# A fitted model's guesses for materials that may not exist

Within an ML model of the study of a defect (r2SCAN, against HSE06's band edges, with one trapped carrier's self-interaction removed), N substituting for S in orthorhombic Cs3VS4 in Pnma, #62 (remark: further charges may be stable) is found to have a defect formation enthalpy at mid-gap EF under the growth conditions most favourable to the defect of 2.3 eV.
Within an ML model of the study of a defect (r2SCAN, against HSE06's band edges), N substituting for O in monoclinic MgB2O4 in P21, #4 (remark: further charges may be stable) is found to have a defect formation enthalpy at mid-gap EF under the growth conditions most favourable to the defect of 1.1 eV.
Within an ML model of the study of a defect (r2SCAN+rVV10, against HSE06's band edges), the Ga interstitial in hexagonal Ta3OI4Cl3 in P63mc, #186 (remark: further charges may be stable) is found to have a defect formation enthalpy at mid-gap EF under the growth conditions most favourable to the defect of 1.4 eV.
Within ML-r2SCAN with HSE06 band edges, an As monovacancy in cubic B8SbAs7 in F-43m, #216 (in the growth that favours it most) (remark: further charges may be stable) is found to have a defect formation energy with EF halfway between the VBM and CBM of 4.2 eV.